Estimated by a model fitted to DFT

cubic YSe(100) grown on hexagonal Co(0001) was studied in ML-predicted r2SCAN+rVV10, where its W<sub>sep</sub> equals 2.2 J/m². ZnO(11−20) with an Al(111) overlayer was studied in ML-predicted r2SCAN+rVV10 (remark: this method failed a lab check: a work of adhesion's change between two substrates), where its W<sub>sep</sub> equals 1.7 J/m². cubic PrB<sub>6</sub>(111) grown on cubic TiRu(100) was studied in ML-predicted r2SCAN+rVV10, where its W<sub>sep</sub> equals 3.6 J/m². Within ML-predicted r2SCAN+rVV10, C2/m Nb2Se(100) on Pm-3m YZn(100) is found to have a W<sub>sep</sub> of 2.3 J/m². tetragonal GeO<sub>2</sub>(100) grown on orthorhombic ThS<sub>2</sub>(100) was studied in ML-predicted r2SCAN+rVV10, where its W<sub>sep</sub> equals 0.4 J/m². hexagonal Tc(0001) grown on cubic Ge(100) was studied in ML-predicted r2SCAN+rVV10 (remark: this method failed a lab check: work of separation), where its W<sub>sep</sub> equals 2.8 J/m². Within ML-predicted r2SCAN+rVV10, aragonite-type LaBO<sub>3</sub>(101) grown on rock-salt TbN(100) is found to have a W<sub>sep</sub> of 1.2 J/m². Within ML-predicted r2SCAN+rVV10, cubic HoTl(110) grown on antiperovskite Ti<sub>3</sub>InN(110) is found to have a W<sub>sep</sub> of 3 J/m². orthorhombic BaGeO<sub>3</sub>(001) grown on rhombohedral La<sub>4</sub>Ti<sub>3</sub>O<sub>12</sub>(01-12) was studied in ML-predicted r2SCAN+rVV10, where its W<sub>sep</sub> equals 1.2 J/m². cubic ScPd<sub>3</sub>(100) grown on hexagonal Hf(0001) was studied in ML-predicted r2SCAN+rVV10, where its W<sub>sep</sub> equals 4.9 J/m². CoSi(001) with a Nb(110) overlayer was studied in ML-predicted r2SCAN+rVV10 (remark: this method has passed no lab check, and failed one on pairs that react), where its W<sub>sep</sub> equals 4.3 J/m². cubic Pd<sub>3</sub>Sn(111) grown on hexagonal Tc(10-11) was studied in ML-predicted r2SCAN+rVV10, where its W<sub>sep</sub> equals 4.3 J/m². Within ML-predicted r2SCAN+rVV10, cubic TbHg(110) grown on cubic V<sub>3</sub>Si(110) is found to have a W<sub>sep</sub> of 3.2 J/m². hexagonal Hf<sub>5</sub>Si<sub>3</sub>(10-10) grown on B2 TiTc(110) was studied in ML-predicted r2SCAN+rVV10, where its W<sub>sep</sub> equals 5.1 J/m². Within ML-predicted r2SCAN+rVV10, P63/mmc Be(0001) on P6/mmm YSi2(11-20) is found to have a W<sub>sep</sub> of 1.9 J/m². Within ML-predicted r2SCAN+rVV10, tetragonal FePd(001) grown on orthorhombic InS(010) (remark: this method failed a lab check: work of separation) is found to have a W<sub>sep</sub> of 2.5 J/m².